Estimates, from a fitted model

Columns: ML-estimated lattice parameter a [Å]; ML-estimated characteristic Debye temperature [K]
NdAu3I7 (space group R-3c) | 10.81 100
Mn0.58Cu1.392As0.97Au0.058 (space group P4/nmm) | 4.566 240
NiO3Pt (space group R-3) | 4.933 410
Pt5Tm (space group F-43m) | 5.861 260
PtCu2Br (space group F-43m) | 5.437 170
Ba2Cu3O2Sb2 (space group I4/mmm) | 4.310 230
HfAlGeAu (space group P4/nmm) | 4.867 250
Cd0.9Cu0.1O (space group Fm-3m) | 5.694 320
Ni0.78Cu0.22Co2O4 (space group Fd-3m) | 8.64 440
Ge2LuRh2 (space group P4/nmm) | 4.051 280
Ca1.8Er0.32F1.2 (space group Fm-3m) | 7.07 320
La21Co8Sn7N12 (space group Fm-3m) | 7.45 270
GaNiSb2 (space group P4/nmm) | 4.508 270
Fe2Se3Si3 (space group R3) | 6.37 400
SmAgCu2P2 (space group P-3m1) | 4.231 290
CaCdO6SrTe (space group Fm-3m) | 8.00 410